Output of a DFT surrogate for real and hypothetical materials

Calculations on Mo(110) deposited on BN(110) (zinc blende structure) with ML-r2SCAN+rVV10 with HSE06 band edges yield a Schottky barrier height for electrons of 3.2 eV.

Calculations on MoRu2Cu [Cmc2_1] with ML-r2SCAN meta-GGA yield a shear modulus G of 113 GPa.

Calculations on crystalline V3NbC4 on amorphous Al2O3 with ML-r2SCAN meta-GGA (remark: a learned potential made the glass; this method failed a lab check) yield an effective work function of the metal on the dielectric of 4.3 eV.

With ML-r2SCAN meta-GGA, we obtain for K2SbBr3F2 [P212121] an effective mass of a hole (m*h) of 4 m0.

With ML-r2SCAN meta-GGA, we obtain for BaAuAl2 [Cmcm] a ħω_p of 3.9 eV.

Calculations on Ac2GaAlO6 [P21/c] (temperature: 300) with ML-r2SCAN meta-GGA yield a r2SCAN-BTE orientationally averaged lattice thermal conductivity at 300 K in the isotopically pure limit of 5 W/(m K).

Calculations on R-3m SmSI(0001) on Fm-3m Mg2Si(110), fit 2 with ML-r2SCAN+rVV10 with HSE06 band edges (remark: 4f levels left out) yield a valence-band offset (SmSI minus Mg2Si) of -2.5 eV.

Calculations on Sc2AuZn [Pmmn] with ML-r2SCAN meta-GGA yield a ΔEf of -0.6 eV per atom.

With ML-r2SCAN+rVV10, we obtain for a-S-Ge-As (27 at.% Ge and 10 at.% As, balance S) (remark: a learned potential made the glass) an E-modulus of 16 GPa.

Calculations on Cd4Fe9Ag3Au4 [P2_1/c] with ML-r2SCAN meta-GGA yield a shear modulus G of 33 GPa.

With ML-r2SCAN meta-GGA, we obtain for the (201) surface of ScHf4Ti4N11 [C2/m] a surface energy per unit area of 1.4 J/m².

Calculations on amorphous tantalum aluminum hafnium oxide (Ta0.64Al0.21Hf0.15O2.215) with ML-r2SCAN+rVV10 (remark: a learned potential made the glass) yield a gravimetric density of 7.2 g/cm^3.

With ML-r2SCAN+D3, we obtain for a-S-Si (41 at.% Si, balance S) (remark: a learned potential made the glass) an energy of formation per atom of -0.5 eV per atom.

With ML-r2SCAN meta-GGA, we obtain for CsTlBr4 (cesium tetrabromothallate) [P2_1/c] an optical dielectric constant calculated with r2SCAN of 3.4.

Calculations on PuNbF7 [P2_1] with ML-HSE06 hybrid DFT yield a predicted VBM–CBM gap of 1.6 eV.

With ML-r2SCAN meta-GGA, we obtain for the (10-11) surface plane of ordered K0.25Rb0.5Na0.25DyO2 [R-3m] (from the bulk band edges) (remark: 4f levels left out) an ionisation energy of 3.7 eV.

With ML-r2SCAN meta-GGA, we obtain for amorphous Sn57As29Ge14 oxide (remark: a learned potential made the glass) a dielectric constant κ (static) of 12.

Calculations on single-layer MoSi2N4 in contact with NbN(100) with ML-r2SCAN+rVV10 yield an energy per unit area to separate the interface into unrelaxed slabs of 0.7 J/m².

With ML-r2SCAN+rVV10, we obtain for a-Sb-Se-Te (35 at.% Se and 28 at.% Te, balance Sb) (remark: a learned potential made the glass) a ΔE_form of -0.1 eV per atom.

With ML-r2SCAN meta-GGA, we obtain for Sc3Re10O20 [Pmma] a predicted VBM–CBM gap of 0.1 eV.

Calculations on amorphous Al42Si39Y19 oxide with ML-r2SCAN with HSE06's shift (remark: a learned potential made the glass; this method failed a lab check) yield a predicted Tauc gap of 6.4 eV.

Calculations on the (0001) surface plane of PuZrC2 [R-3m] with ML-DFT (PBEsol) yield a work function Φ of 2.5 eV.

With ML-r2SCAN+rVV10, we obtain for cubic TbAs(100) on a rhombohedral KYS2(10-14) substrate (remark: this method failed a lab check) an ideal work of separation of 0.9 J/m².

With ML-r2SCAN meta-GGA, we obtain for NiRu2Pt [Pmma] a predicted VBM–CBM gap of 0.0 eV.

Calculations on a neutral Gd vacancy in RbGdCdTe3 [Cmcm] (Gd-rich) with ML-HSE06 hybrid DFT yield an E_f of 6.1 eV.

Calculations on a magnesium atom occupying a lithium lattice site in anticotunnite dilithium oxide with ML-r2SCAN with HSE06 band edges (remark: further charges may be stable) yield a (1+/0) charge transition level above the VBM of 6.2 eV.

Calculations on the boron self-interstitial in InB4O7 [Pmn2_1] with ML-r2SCAN+rVV10 with HSE06 band edges (remark: further charges may be stable) yield a (1+/0) charge transition level above the VBM of 2.1 eV.

Calculations on a-Si-Sc-O (cation ratio Si:Sc = 95:5) with ML-r2SCAN meta-GGA (remark: a learned potential made the glass) yield an energy of formation per atom of -2.9 eV per atom.

With ML-r2SCAN meta-GGA, we obtain for the (10-14) surface plane of LiScSe2 [R-3m] a surface energy per unit area of 0.4 J/m².

Calculations on NaRaP3O9·3H2O [P-1] with ML-HSE06 hybrid DFT yield an ion-clamped dielectric constant of 2.3.

With ML-r2SCAN meta-GGA, we obtain for the Cu host with Br solute at T = 900 K a grain-boundary segregation free energy ΔG_seg of -1.1 eV.

Calculations on C2H6N8O5 [P-1] with ML-r2SCAN+rVV10 yield a ΔEf of -0.1 eV per atom.